All values below are estimates from a machine-learned model of what the named method would give, not calculations or measurements. Some random noise has been added.

Within estimated r2SCAN, the segregation energy per dopant atom for Mo at an interstitial site at an interface site in the Ir2Si/Ge(001) stack (remark: an idealized interface) comes to about -2.81 eV.
Estimated r2SCAN puts the segregation energy (minimum dopant energy over interface sites minus its energy within the semiconductor) for one Pt atom in an interstitial position at an interface site in the Be/Ge(111) stack (remark: an idealized interface) at -0.67 eV.
For a system consisting of the Be_Si substitutional defect at the interface of TiAl on Si(111) (remark: an idealized interface), the estimated r2SCAN dopant segregation energy (best interface site relative to the semiconductor interior, negative if the interface is preferred) is -1.5 eV.
Going by estimated r2SCAN, the segregation energy (final minus initial energy as the dopant leaves the semiconductor interior for the best interface site) for interstitial Fe where HfGe meets Si(110) (remark: an idealized interface) should be about -2.85 eV.
For a system consisting of Zn on a host lattice site at the interface between VRh and Si(001) (remark: an idealized interface), the estimated r2SCAN interfacial segregation energy (energy at the preferred interface site, taking the semiconductor interior as zero) is -2.51 eV.
The estimated r2SCAN interfacial segregation energy for the Te_Si substitutional defect sitting between the Nb3Pt (relaxed from COD 1538015) film and the Si(001) surface (remark: an idealized interface) is -2.1 eV.
As for In on a host lattice site at the plane of contact between Ti and Si(001) (remark: an idealized interface), the segregation energy per dopant atom with estimated r2SCAN comes out at -1.3 eV.
